Rough figures, taken from calculations and perturbed at random.

Approximate DFT-HSE06 | Snᵢ diffusion in bixbyite Y₂O₃ (+4 charge state) | energy barrier for three-dimensional migration | 1.68 eV
The approximate DFT-r2SCAN value of the energy barrier for three-dimensional migration for Nᵢ diffusion in rhombohedral LiTaO₃ (-3 charge state) is about 1.6 eV.
For F migration by the vacancy mechanism in SiO2 (P3221, α-quartz, on O's site, paired with a vacancy of O, charge +1) (remark: r2SCAN's barrier changed by +0.31 eV from the smaller supercell to the larger, so it may not be converged in the cell's size; The r2SCAN search in 72 sites also met a path whose top is at only about 4.1 eV; At the highest saddle the closed shell isn't the lowest electronic state), approximate DFT-r2SCAN gives the energy barrier for three-dimensional migration as about 4.69 eV.
The approximate DFT-HSE06 data give the energy barrier for three-dimensional migration for Alᵢ diffusion in bixbyite In₂O₃ (+3 charge state) as about 1.20 eV.
For reference, the approximate DFT-HSE06 energy barrier for three-dimensional migration for K migration by the interstitial mechanism in SiGe (F-43m, ordered zinc-blende, charge +1) is 1.5 eV.
The approximate DFT-HSE06 number for the energy barrier for three-dimensional migration of Ag migration by the interstitial mechanism in SiGe (F-43m, ordered zinc-blende, charge +1) is 0.64 eV.
Note on Pdᵢ diffusion in polar orthorhombic HfO₂ (neutral): energy barrier for migration along [0 0 1] with approximate DFT-r2SCAN is about 1.33 eV.
This section concerns Ruᵢ diffusion in zinc blende BN (+2 charge state), whose energy barrier for three-dimensional migration in approximate DFT-r2SCAN is 4.28 eV.
The predicted energy barrier for three-dimensional migration for Hᵢ diffusion in zircon-type ZrSiO₄ (-1 charge state), using approximate DFT-r2SCAN, is about 0.89 eV.
Note that the approximate DFT-HSE06 energy barrier for three-dimensional migration for vacancy-mediated Cl diffusion on the Se sublattice in zinc blende ZnSe (+3 charge state) (remark: The guest and the vacancy have formal charges of one sign, so they may repel, and be kept together only by the definition) is about 1.5 eV.
[approximate DFT-HSE06] The energy barrier for three-dimensional migration for Ga migration by the vacancy mechanism in InP (F-43m, zinc-blende, on In's site, paired with a vacancy of In, charge -3) is about 2.05 eV.
Q: What is the approximate DFT-r2SCAN energy barrier for three-dimensional migration for Au migration by the interstitial mechanism in LiTaO3 (R3c, rhombohedral, charge +3)? A: about 1.97 eV.
Estimated energy barrier for three-dimensional migration for vacancy-mediated P diffusion on the As sublattice in zinc blende BAs (-1 charge state, unpaired electrons: 2) (remark: In r2SCAN the search met a form with two or more host atoms on other elements' sites, 4.1 eV under the path's top) (approximate DFT-HSE06): about 6.61 eV.
In the case of Pd migration by the interstitial mechanism in GaAs (F-43m, zinc-blende, charge 0), the energy barrier for three-dimensional migration from approximate DFT-HSE06 is about 0.1 eV.
For vacancy-mediated Cl diffusion on the O sublattice in zircon-type ZrSiO₄ (+1 charge state) (remark: At the highest saddle the closed shell isn't the lowest electronic state), we find the approximate DFT-HSE06 energy barrier for three-dimensional migration to be about 4.07 eV.
For vacancy-mediated Ni diffusion on the Zn sublattice in zinc blende ZnS (-2 charge state, unpaired electrons: 2), approximate DFT-HSE06 gives the energy barrier for three-dimensional migration as about 0.92 eV.
